Ba3Li3LaGa9Sb3S24 (Cc) | ML-r²SCAN+rVV10 | κL (avg., isotopically pure, 300 K, r2SCAN-BTE): 0.61 W m⁻¹ K⁻¹
Fm-3m PbS(100) on P63/mmc SrCuAs(10-10) | ML-r²SCAN+rVV10 (remark: this method failed a lab check) | work of separation: 0.74 J/m²
film of TbAs (100) on cubic BN (110) | ML-r²SCAN+rVV10 (remark: this method failed a lab check) | work of separation: 0.52 J/m²
Rb3GdCl6 (P21/c) | ML-r2SCAN | predicted VBM–CBM gap: 4.44 eV
CuZn2GaS4 (I-42m), Be on Ga's site, in the growth that favours it most | ML-r²SCAN with HSE06 band edges (remark: further charges may be stable) | energy of defect formation with the Fermi level at the gap centre: -0.10 eV
Li3Mg28VSe32 (P-43m) | ML-r²SCAN+rVV10 | bulk elastic modulus: 47.6 GPa
Zn2SiSe4 (I-42m), Zn_{Si} defect | ML-r²SCAN+rVV10 with HSE06 band edges (remark: further charges may be stable) | E(+/0) - E_VBM: 0.37 eV
2L-Sr2MnO2Br2 | ML-r²SCAN+rVV10 (remark: this method failed a lab check) | work of separation: 0.324 J/m²